Machine-learning estimates (not simulated directly):

## ScNi2 on Si(111), with segregated Be
ML-r2SCAN with HSE06 band edges results
remark: this method failed a lab check
Schottky barrier height for electrons: 0.4 eV